Estimates for ideal, clean interfaces

Pna21 BiInO3(110) on Fm-3m CsF(100) by ML-r²SCAN+rVV10 -> ideal work of separation 0.5 J m-2
I41/amd Sn(100) on Fm-3m Fe3Al(110) by ML-r²SCAN+rVV10 -> ideal work of separation 2.4 J m-2
rhombohedral ZnGeO3(0001)/orthorhombic Ag2SO4(001) interface by ML-r²SCAN+rVV10 -> ideal work of separation 0.7 J m-2
B20 PdGa(110)/cubic Ti2C(110) interface by ML-r²SCAN+rVV10 -> ideal work of separation 3.9 J m-2